Ba2Mg3Ga4Sn (P-4m2) by ML-r2SCAN meta-GGA => Poisson ratio 0.230
Ag2Pt4ZnSi3 (P-4m2) by ML-r2SCAN meta-GGA => lowest plasmon 17.3 eV